Task: estimate the ML-r2SCAN+rVV10 result for the (10-1) face of PdIrTe₃ in P2₁/m.
Answer: γ_surf 0.52 J m⁻²

Q: What does ML-r²SCAN give for the (110) face of Cu₃SnO₄ in P-43n?
A: The γ_surf is 0.65 J m⁻².